Machine-learning estimates, not calculations

ferroelectric orthorhombic HfO2, O_i–Cu_Hf by ML-predicted HSE06 (remark: shallow levels aren't counted) => ε(−1/0) − Ev 1.36 eV
alpha-Al2O3 (R-3c), Te_O–Si_O by ML-estimated HSE06 (remark: shallow levels aren't counted) => ε(−2/−1) − Ev 5.36 eV
Si-I, Mn_i–Cl_i by ML-HSE06 => pair binding energy (isolated defects minus complex) for (Cl_i–Mn_i)^{+2} from Cl_i^{+1} + Mn_i^{+1} 0.53 eV
4H-SiC, Sc_Si–Ni_C by estimated HSE06 (remark: shallow levels aren't counted) => ε(0/+1) − Ev 1.14 eV
m-ZrO2, Sn_Zr–Al_Zr by ML-HSE06 => pair binding energy (isolated defects minus complex) for (Al_Zr–Sn_Zr)^{0} from Al_Zr^{0} + Sn_Zr^{0} 0.18 eV
alpha-quartz SiO2 (P3221), Al on Si's site next to Nb on Si's site by estimated HSE06 => pair binding energy (isolated defects minus complex) for (Al_Si–Nb_Si)^{-2} from Al_Si^{-1} + Nb_Si^{-1} -0.83 eV